ML estimates for known or invented materials.

When S-Na-Se glass (34 at.% Na and 12 at.% Se, balance S) is calculated with ML-r²SCAN+rVV10 (remark: a learned potential made the glass), the mass per unit volume is 2.95 g/cm^3.
When tin zinc lanthanum oxide glass (Sn$_{0.53}$Zn$_{0.31}$La$_{0.16}$O$_{1.61}$) is calculated with ML-r²SCAN+rVV10 (remark: a learned potential made the glass), the mass per unit volume is 6.34 g/cm^3.
When amorphous Fe69P19Ba12 is calculated with ML-DFT (r2SCAN) (remark: a learned potential made the glass), the mass per unit volume is 6.16 g/cm^3.
When silicon indium germanium oxide glass (Si$_{0.38}$In$_{0.37}$Ge$_{0.25}$O$_{1.815}$) is calculated with ML-r²SCAN+rVV10 (remark: a learned potential made the glass), the mass per unit volume is 4.39 g/cm^3.
When boron lanthanum zirconium oxide glass (B$_{0.55}$La$_{0.38}$Zr$_{0.07}$O$_{1.535}$) is calculated with ML-r²SCAN+rVV10 (remark: a learned potential made the glass), the mass per unit volume is 4.54 g/cm^3.
When silicon calcium oxide glass (Si$_{0.71}$Ca$_{0.29}$O$_{1.71}$) is calculated with ML-r²SCAN+rVV10 (remark: a learned potential made the glass), the mass per unit volume is 2.56 g/cm^3.
We ran ML-r²SCAN+rVV10 on (Si$_{0.61}$Hf$_{0.29}$Te$_{0.1}$)O$_2$ glass (remark: a learned potential made the glass) and found that its mass per unit volume is 4.36 g/cm^3.
We ran ML-r²SCAN+rVV10 on S-Ga-Se glass (33 at.% Ga and 30 at.% Se, balance S) (remark: a learned potential made the glass) and found that its mass per unit volume is 3.83 g/cm^3.
When hafnium yttrium aluminum oxide glass (Hf$_{0.65}$Y$_{0.2}$Al$_{0.15}$O$_{1.825}$) is calculated with ML-r²SCAN+rVV10 (remark: a learned potential made the glass), the mass per unit volume is 7.93 g/cm^3.
When Se-Te-As glass (26 at.% Te and 12 at.% As, balance Se) is calculated with ML-r²SCAN+rVV10 (remark: a learned potential made the glass), the mass per unit volume is 4.77 g/cm^3.
We ran ML-r²SCAN+rVV10 on barium tungsten lead zirconium oxide glass (Ba$_{0.64}$W$_{0.14}$Pb$_{0.11}$Zr$_{0.11}$O$_{1.39}$) (remark: a learned potential made the glass) and found that its mass per unit volume is 6.03 g/cm^3.
We ran ML-r²SCAN+rVV10 on amorphous Si20Se80 (remark: a learned potential made the glass) and found that its mass per unit volume is 3.67 g/cm^3.
When niobium aluminum boron sodium oxide glass (Nb$_{0.51}$Al$_{0.23}$B$_{0.18}$Na$_{0.08}$O$_{1.93}$) is calculated with ML-r²SCAN+rVV10 (remark: a learned potential made the glass), the mass per unit volume is 3.70 g/cm^3.
When amorphous Sr44Ca33Zn23 oxide is calculated with ML-r²SCAN+rVV10 (remark: a learned potential made the glass), the mass per unit volume is 4.16 g/cm^3.
When hafnium niobium scandium barium oxide glass (Hf$_{0.47}$Nb$_{0.26}$Sc$_{0.17}$Ba$_{0.1}$O$_{1.945}$) is calculated with ML-r²SCAN+rVV10 (remark: a learned potential made the glass), the mass per unit volume is 6.74 g/cm^3.
We ran ML-r²SCAN+rVV10 on silicon yttrium magnesium oxide glass (Si$_{0.5}$Y$_{0.43}$Mg$_{0.07}$O$_{1.715}$) (remark: a learned potential made the glass) and found that its mass per unit volume is 3.78 g/cm^3.